Machine-learning estimates, not calculations

formula; method; remark; work of separation [J/m^2]
P63/mmc WB2(0001) on R-3 ZnGeO3(0001); ML-r2SCAN+rVV10; this method failed a lab check: work of separation; 2.24
cubic SrHg(111)/tetragonal SnO2(101); ML-r2SCAN+rVV10; this method failed a lab check: work of separation; 2.01
monoclinic Ni5Ge3(100)/WC-type MoP(10-11); ML-r2SCAN+rVV10; -; 3.72
P63/mmc PtSn(10-10) on P63/mmc Li3P(0001); ML-r2SCAN+rVV10; this method failed a lab check: work of separation; 1.05
hexagonal Tm(0001)/cubic NiMnSb(111); ML-r2SCAN+rVV10; -; 2.82
B2 VTc(110)/cubic Laves phase ScNi2(110); ML-r2SCAN+rVV10; -; 4.62
cubic ZrRh3(111)/monoclinic NiPS3(001); ML-r2SCAN+rVV10; this method failed a lab check: work of separation; 1.82
Sr(001)/Ti-terminated tetragonal perovskite-structured PbTiO3(100) interface; ML-r2SCAN+rVV10; this method failed a lab check: a work of adhesion's change between two substrates; 1.99
Fm-3m NiSi2(110) on I-42d CuGaS2(110); ML-r2SCAN+rVV10; this method failed a lab check: work of separation; 1.02
β′-TaRu(110)/tetragonal Ba2ZnN2(101); ML-r2SCAN+rVV10; this method failed a lab check: work of separation; 2.26
Cu(001)/tungsten carbide-structured MoC(10−11) interface; ML-r2SCAN+rVV10; this method has passed no lab check, and failed one on pairs that react; 3.22
Fm-3m ScSe(100) on P-6m2 MoC(10-11); ML-r2SCAN+rVV10; -; 2.7
α-Al(100)/orthorhombic Ba5Sb4(100); ML-r2SCAN+rVV10; this method failed a lab check: work of separation; 1.21
orthorhombic Y3Ge4(001)/cubic TbHg(100); ML-r2SCAN+rVV10; -; 2.34
Fm-3m PbTe(110) on Cc Cu2SiS3(010); ML-r2SCAN+rVV10; -; 0.46
WC-type ZrTe(10-11)/tetragonal NiSi3P4(102); ML-r2SCAN+rVV10; this method failed a lab check: work of separation; 2.06
α-Pt2Si(101)/rhombohedral NaHoS2(0001); ML-r2SCAN+rVV10; this method failed a lab check: work of separation; 0.91
cubic LaSe(100)/hexagonal CdSe(10-10); ML-r2SCAN+rVV10; this method failed a lab check: work of separation; 0.82
RuAl(110)/M′-fergusonite-structured YTaO4(010) interface; ML-r2SCAN+rVV10; this method failed a lab check: a work of adhesion's change between two substrates; 1.15
orthorhombic Co2Si(001)/fcc Pt(111); ML-r2SCAN+rVV10; -; 4.41
trigonal SiO2(10-10)/hexagonal SrIn2P2(0001); ML-r2SCAN+rVV10; -; 2.36
cubic V3Sn(111)/trigonal TiTe2(0001); ML-r2SCAN+rVV10; -; 1.69
fcc Pd(100)/monoclinic HfSe3(001); ML-r2SCAN+rVV10; this method failed a lab check: work of separation; 1.67
Fd-3m TiW(110) [bcc (110)] on Fd-3m YRh2(111); ML-r2SCAN+rVV10; -; 3.64
hexagonal Sc5Si3(10-10)/fcc Au(110); ML-r2SCAN+rVV10; -; 3.51
α-Pt2Si(101)/cubic TiC(100); ML-r2SCAN+rVV10; -; 2.14
monoclinic TaTe2(20-1)/L12 CuAu3(111); ML-r2SCAN+rVV10; -; 0.92
orthorhombic ZrGe2(010)/rhombohedral NaInS2(10-14); ML-r2SCAN+rVV10; this method failed a lab check: work of separation; 1.53
F-43m AlP(100) on I-42m Cu2CdSiTe4(001); ML-r2SCAN+rVV10; -; 0.8
Fd-3m HfMo2(111) on P63/mmc Cd(10-10); ML-r2SCAN+rVV10; -; 3.32
hexagonal YB2(11-20)/oP10-CrB4(101); ML-r2SCAN+rVV10; -; 3.52
tetragonal Sn(101)/trigonal Ti2O(10-10); ML-r2SCAN+rVV10; -; 3.25